Estimates from a network trained on simulations for known or invented materials:

ML-DFT-r2SCAN run on HfLa2P4Sr [No. 10] finished: C44 = 62.0 GPa
ML-DFT-HSE06 run on Sr3La4ZrSn2O15 [P21/m] finished: magnetization M = 0.000 μB/atom
ML-r2SCAN+rVV10 run on AgRb2S4V [No. 70], at 300 K finished: lattice thermal conductivity = 0.47 W/m·K
ML-r2SCAN+U run on ReMn4O8 [R-3] finished: ΔE_f with SOC = -1.95 eV per atom